* BaYON in Pca21: ML-r²SCAN+rVV10 incompressibility 70 GPa
* AlSb/Zn0.25Cd0.75Se0.875Te0.125 heterojunction, (001) orientation, at the in-plane lattice constant of CdSe0.6875Te0.3125: ML-HSE06 with spin–orbit coupling (remark: this method failed a lab check) CBM of Zn0.25Cd0.75Se0.875Te0.125 relative to AlSb -1.12 eV
* monolayer PtS2 on Sb(01-12): ML-r²SCAN+rVV10 unrelaxed separation energy per unit area 0.39 J/m2
* 1L BiOCl on a TiN(100) electrode: ML-r²SCAN+rVV10 with HSE06 band edges (remark: this method failed a lab check) electron barrier height -0.63 eV
* LaZrHfOx glass (La:Zr:Hf = 56:36:8): ML-DFT (r2SCAN) (remark: a learned potential made the glass) static dielectric constant ε_0 24.8
* Mo/AlGaN2(10-10) interface: ML-r²SCAN with HSE06 band edges (remark: this method failed a lab check) electron barrier height 1.79 eV
* LaYNb2O2N4 in Pmc21, (010) facet: ML-DFT (r2SCAN) IP 5.11 eV
* Nb20WO53 in P4/m, V_O^×, O-rich: ML-DFT (r2SCAN) energy of formation 3.31 eV
* amorphous Ge22Se78: ML-r²SCAN+D3 (remark: a learned potential made the glass) predicted energy gap excluding band tails 1.77 eV
* W(110) on RuO2(101) (rutile structure): ML-r²SCAN+rVV10 (remark: this method failed a lab check) work of separation (WoS) 4.40 J/m2
* CrO3 in Ama2, P_Cr: ML-r²SCAN+rVV10 with HSE06 band edges (remark: further charges may be stable) (0/-1) level relative to the valence band maximum 2.32 eV
* InAs/InGaP (68.75% In) heterojunction, (001) orientation, at the in-plane lattice constant of GaAs: ML-HSE06 with spin–orbit coupling (remark: this method failed a lab check) CBM of In0.6875Ga0.3125P relative to InAs 0.61 eV
* bilayer of MnI2: ML-r²SCAN+rVV10 (remark: this method failed a lab check) interlayer separation energy 0.198 J/m2
* Cd(0001) on ZrO2-ended BaZrO3(001) (cubic perovskite structure): ML-r²SCAN+rVV10 (remark: this method failed a lab check) work of separation (WoS) 0.65 J/m2
* AuAl2 on GaN(10-10): ML-DFT (r2SCAN) interfacial energy γ 0.78 J/m2
* cubic GaSb(110)/hexagonal MoS2(0001) interface: ML-r²SCAN+rVV10 (remark: this method failed a lab check) work of interfacial separation 0.23 J/m2
* CaZn5Pt2 in Immm: ML-DFT (r2SCAN) incompressibility 88 GPa
* ZnTe/InGaP (68.75% In) heterojunction, (001) orientation, at the in-plane lattice constant of GaSb: ML-HSE06 with spin–orbit coupling (remark: this method failed a lab check) CBM of In0.6875Ga0.3125P relative to ZnTe -1.09 eV
* Y4Ni2Ir3Rh3 in R-3m, (0001) facet: ML-DFT (r2SCAN) work function φ 2.87 eV
* BiGdO3 in I4/m: ML-hybrid DFT (HSE06) predicted band gap 3.33 eV
* Zr3B in Pm-3n, one zirconium and one boron atom with their lattice sites swapped, charge: 0: ML-DFT (r2SCAN) formation energy of a close antisite pair 3.06 eV
* Zn–Si–Se–S glass (19 at.% Zn, 32 at.% Si, 27 at.% Se and 22 at.% S): ML-r²SCAN+rVV10 (remark: a learned potential made the glass) dens. 3.31 g/cm³
* MgZn3Si3Au2 in R-3m, neutral Zn vacancy, Zn-rich: ML-r²SCAN+rVV10 energy of formation 0.57 eV
* hexagonal WS2(0001)/cubic CrN(100) interface: ML-r²SCAN+rVV10 (remark: this method failed a lab check) work of interfacial separation 0.71 J/m2